Rough figures, taken from calculations and perturbed at random.

If you need the ΔE<sub>m</sub> for 3D migration for Ca<sub>i</sub> diffusion in strontium titanium oxide SrTiO<sub>3</sub> (I4/mcm, no. 140, tetragonal, 2+ charge state), approximate HSE06 gives 1.5 eV.
Note on the Al<sub>C</sub>–P<sub>C</sub> complex in diamond (C): minimum energy found with respect to the nearest pair for charge 0 and defect–defect distance 2.95 Å with approximate r2SCAN is -1.7 eV.
With approximate HSE06, the binding energy E<sub>b</sub> ((Sb<sub>Sn</sub>–V<sub>Sn</sub>)<sup>+1</sup> from Sb<sub>Sn</sub><sup>+1</sup> + V<sub>Sn</sub><sup>0</sup>, energy released on pairing) for the Sb<sub>Sn</sub>–V<sub>Sn</sub> complex in rutile SnO<sub>2</sub> (remark: Sb_Sn–v_Sn(+1) can rearrange into a lower defect; the host may rearrange around Sb_Sn–v_Sn(+1); Sb_Sn–v_Sn can rearrange into a lower defect; v_Sn(0) can rearrange into a lower defect; the host may rearrange around v_Sn(0); v_Sn can rearrange into a lower defect) is 0.43 eV.
For a system consisting of C_Ge or C_Si at the Ge/Si<sub>0.25</sub>Ge<sub>0.75</sub>(001) heterointerface (1.59·10¹⁴ at./cm²) (remark: the alloy is an ordered stand-in), the approximate HSE06 shift in band alignment of germanium with respect to Si<sub>0.25</sub>Ge<sub>0.75</sub> is about -0.01 eV.
Approximate HSE06 predicts the binding energy E<sub>b</sub> ((B<sub>Si</sub>–Ga<sub>Si</sub>)<sup>-2</sup> from B<sub>Si</sub><sup>-1</sup> + Ga<sub>Si</sub><sup>-1</sup>, energy released on pairing) for the B<sub>Si</sub>–Ga<sub>Si</sub> complex in zincblende SiGe (F-43m, no. 216, ordered alloy structure) (remark: B_Si–Ga_Si(-2) can rearrange into a lower defect; B_Si(-1) can rearrange into a lower defect) to be -0.23 eV.
Going by approximate r²SCAN+rVV10, the ideal work of separation (unrelaxed) for monolayer SnS2 on Ta2Se should be about 0.23 J m-2.
The table lists the approximate r2SCAN diffusion activation energy for diffusion of the Zr<sub>Mo</sub>-V<sub>Mo</sub> complex in Mo as 5.1 eV.
The approximate HSE06 functional places the ΔE<sub>m</sub> for 3D migration for N migration by the vacancy mechanism in GeO2 (P3121, α-quartz, on O's site, paired with a vacancy of O, charge -1) (remark: At the highest saddle the closed shell isn't the lowest electronic state) at about 3.88 eV.
Note on Cmcm YSi(111) on Fm-3m PbTe(100) (remark: this method failed a lab check: a barrier's change between two metals on one substrate): electron barrier height with approximate r²SCAN+rVV10 with HSE06 band edges is -0.47 eV.
Evaluating the valence band offset ΔE<sub>v</sub> (positive if lower in PbSnO<sub>3</sub>) for the interface of LaLuO<sub>3</sub> with PbSnO<sub>3</sub>, strained to PbSnO<sub>3</sub> (001) with approximate dielectric-dependent hybrid with spin–orbit coupling gives about -0.41 eV.
Q: What is the approximate r2SCAN ΔE<sub>m</sub> for 3D migration for H<sub>i</sub> diffusion in Ir? A: about 0.24 eV.
For the binding energy E<sub>b</sub> ((H<sub>i</sub>–H<sub>i</sub>)<sup>+2</sup> from H<sub>i</sub><sup>+1</sup> + H<sub>i</sub><sup>+1</sup>, energy released on pairing) of the H<sub>i</sub>–H<sub>i</sub> complex in cubic Y<sub>2</sub>O<sub>3</sub> (Ia-3, no. 206), approximate r2SCAN yields about -0.4 eV.
Result for F on O's site next to interstitial F in InGaZnO4 (P2/m, an ordered alloy) (remark: F_i can rearrange into a lower defect), approximate PBE0 level, binding energy E<sub>b</sub> ((F<sub>O</sub>–F<sub>i</sub>)<sup>+1</sup> from F<sub>O</sub><sup>+1</sup> + F<sub>i</sub><sup>0</sup>, energy released on pairing): 0.48 eV.
The predicted segregation energy per defect for the Ru (10-11) GB with V_Ru (loose site, 2× cell), using approximate r²SCAN (Ansatz, relaxing), is 0.39 eV.
Going by approximate r²SCAN+rVV10 with HSE06 band edges, the conduction band offset ΔE<sub>c</sub> (positive if lower in YOF) for a tetragonal TeO<sub>2</sub> (110)/rhombohedral YOF (0001) junction should be about -1.79 eV.
If you need the metastable charge-state transition level (-2/-1) referenced to the VBM for the V<sub>N</sub>–H<sub>i</sub> complex in beta-Si<sub>3</sub>N<sub>4</sub>, approximate r2SCAN gives 3.0 eV.
Within the approximate HSE06 with spin–orbit coupling approximation, the conduction band offset ΔE<sub>c</sub> (positive if lower in Al<sub>0.4375</sub>Ga<sub>0.5625</sub>N) for the interface of Al<sub>0.4375</sub>Ga<sub>0.5625</sub>N with In<sub>0.1875</sub>Al<sub>0.8125</sub>N, strained to GaN (0001) takes the value -0.1 eV.
In the case of Ca on Hf's site next to interstitial Cu in monoclinic HfO2 (P21/c), the metastable charge-state transition level (-2/-1) under the CBM from approximate HSE06 is about 0.15 eV.
